At the ML-r²SCAN level, amorphous Fe–W–Nb–P (62 at.% Fe, 10 at.% W, 5 at.% Nb and 23 at.% P) (remark: a learned potential made the glass) shows a density ρ of 8.61 g/cc.

At the ML-r²SCAN level, the (11-23) facet of B2BaNaO6Y (space group R-3, no. 148) (from the bulk band edges) shows a valence band maximum below the vacuum level of 5.57 eV.

According to ML-r²SCAN, Eu6O15Ti2Zr (space group Pmmn, no. 59) has a hole effective mass mh* of 5.8 m₀.

At the ML-r2SCAN+rVV10 with HSE06 band edges level, TiAl3(001) (I4/mmm) on a LaN(100) (Fm-3m) substrate (remark: this method failed a lab check) shows an Ec − EF at the interface of -0.52 eV.